Learned estimates of DFT results for real and hypothetical materials (not first-principles results):

| compound | space group | functional | bulk modulus [GPa] |
|---|---|---|---|
| Ag₂InAlO₄ | C2/m | ML-r2SCAN | 144 |
| VTa₃Ni₃Al₅ | Cm | ML-r2SCAN | 182 |